Estimated by a model fitted to DFT

We ran ML-estimated r2SCAN+rVV10 on Pnma BiF3 (101) grown on P6_3/mmc Li3P (0001) and found that its work of separation W_sep is 1.4 J m-2.
When the Mo-terminated SrMoO3 (001) (cubic perovskite type)/Pd (111) interface is calculated with ML-estimated r2SCAN+rVV10 (remark: this method has passed no lab check, and failed one on pairs that react), the work of separation W_sep is 2.3 J m-2.
We ran ML-estimated r2SCAN+rVV10 on the W5Si3 (101) (W5Si3 type)/Sr (111) interface (remark: this method has passed no lab check, and failed one on pairs that react) and found that its work of separation W_sep is 2.3 J m-2.
We ran ML-estimated r2SCAN+rVV10 on Pm-3m TiRu (110) grown on Fm-3m RbH (100) (remark: this method failed a lab check: work of separation) and found that its work of separation W_sep is 1.2 J m-2.
We ran ML-estimated r2SCAN+rVV10 on Im-3m Cr(110) on Pnma Ir2Si(100) and found that its work of separation W_sep is 4.7 J m-2.
We ran ML-estimated r2SCAN+rVV10 on P6_3/mmc NiSb (0001) grown on P6/mmm AlB2 (0001) and found that its work of separation W_sep is 3.5 J m-2.
When P-3m1 Co2AlSi2 (0001) grown on Cmcm AgCuS (001) is calculated with ML-estimated r2SCAN+rVV10 (remark: this method failed a lab check: work of separation), the work of separation W_sep is 2.2 J m-2.
We ran ML-estimated r2SCAN+rVV10 on I4_1/amd HfSiO4 (101) grown on P4_2/m PdS (101) and found that its work of separation W_sep is 0.9 J m-2.
We ran ML-estimated r2SCAN+rVV10 on Pm-3m LuMg (100) grown on P4/nmm WO3 (001) (remark: this method failed a lab check: work of separation) and found that its work of separation W_sep is 4.5 J m-2.
When Pm-3m NiAl (110) grown on Pm-3m YZn (110) is calculated with ML-estimated r2SCAN+rVV10, the work of separation W_sep is 2.8 J m-2.
When Fd-3m Si (111) grown on F-43m BAs (111)B is calculated with ML-estimated r2SCAN+rVV10, the work of separation W_sep is 2.4 J m-2.
When Fm-3m GeTe(111) on Pmn21 Cu2ZnSiS4(010) is calculated with ML-estimated r2SCAN+rVV10, the work of separation W_sep is 0.4 J m-2.
We ran ML-estimated r2SCAN+rVV10 on Pm-3m Pd3Sn (111) grown on P-6m2 WC (10-11) and found that its work of separation W_sep is 3.4 J m-2.
We ran ML-estimated r2SCAN+rVV10 on P-31m Ta2N (11-2-1) grown on Pbcm PbO (100) (remark: this method failed a lab check: work of separation) and found that its work of separation W_sep is 0.8 J m-2.
When R-3m Sb (0001) grown on P6_3/mmc Nb2GaC (0001) is calculated with ML-estimated r2SCAN+rVV10, the work of separation W_sep is 2.1 J m-2.
When P6_3/mmc Sr (0001) grown on I4/mcm CuAl2 (211) is calculated with ML-estimated r2SCAN+rVV10, the work of separation W_sep is 1.8 J m-2.
We ran ML-estimated r2SCAN+rVV10 on Fddd TiGe2 (111) grown on R-3m B (01-12) (remark: this method failed a lab check: work of separation) and found that its work of separation W_sep is 2.7 J m-2.
When P6_3/mmc Nb2AlC (0001) grown on Fm-3m CsH (100) is calculated with ML-estimated r2SCAN+rVV10 (remark: this method failed a lab check: work of separation), the work of separation W_sep is 1 J m-2.
We ran ML-estimated r2SCAN+rVV10 on R-3 Mo3Te4(10-11) on Pm-3n Nb3Pt(100) and found that its work of separation W_sep is 2.6 J m-2.
We ran ML-estimated r2SCAN+rVV10 on C2/m Ni3Sn4 (100) grown on Pnma PtGe (001) and found that its work of separation W_sep is 2.5 J m-2.
When P63/mmc Ho(0001) on C2/m CoGe(100) is calculated with ML-estimated r2SCAN+rVV10, the work of separation W_sep is 3.6 J m-2.
We ran ML-estimated r2SCAN+rVV10 on I4/mmm TiGa3 (101) grown on Fm-3m Cu (110) and found that its work of separation W_sep is 3.3 J m-2.
We ran ML-estimated r2SCAN+rVV10 on the W5Si3 (101) (W5Si3 type)/Co (0001) interface (remark: this method has passed no lab check, and failed one on pairs that react) and found that its work of separation W_sep is 4.3 J m-2.
When Pm-3m HoHg(110) on P21 Te2O5(001) is calculated with ML-estimated r2SCAN+rVV10 (remark: this method failed a lab check: work of separation), the work of separation W_sep is 2.8 J m-2.
When Fddd TiSi2 (111) grown on Fm-3m CaTe (100) is calculated with ML-estimated r2SCAN+rVV10 (remark: this method failed a lab check: work of separation), the work of separation W_sep is 0.5 J m-2.
We ran ML-estimated r2SCAN+rVV10 on Fm-3m Ir (100) grown on P-3m1 Ge2Sb2Te5 (0001) (remark: this method failed a lab check: work of separation) and found that its work of separation W_sep is 2.1 J m-2.
We ran ML-estimated r2SCAN+rVV10 on I4/m Ti4O5 (100) grown on I4/mmm TaNi2 (001) and found that its work of separation W_sep is 3.1 J m-2.
When R-3m Y2C(10-14) on P63/mmc Lu(10-11) is calculated with ML-estimated r2SCAN+rVV10, the work of separation W_sep is 1.9 J m-2.
When P2_1/m TaSe3 (001) grown on P-4m2 InGaSb2 (112) [zincblende (110)] is calculated with ML-estimated r2SCAN+rVV10 (remark: this method failed a lab check: work of separation), the work of separation W_sep is 0.4 J m-2.
We ran ML-estimated r2SCAN+rVV10 on I4/mcm TiSb2 (110) grown on Ima2 Sr2In2O5 (100) (remark: this method failed a lab check: work of separation) and found that its work of separation W_sep is 2.4 J m-2.
We ran ML-estimated r2SCAN+rVV10 on Pm-3n Mo3Ga (111) grown on P4/nmm ZrSiSe (001) and found that its work of separation W_sep is 1.7 J m-2.
We ran ML-estimated r2SCAN+rVV10 on P-3m1 Ag2F(10-10) on P-3m1 PtSe2(0001) and found that its work of separation W_sep is 0.7 J m-2.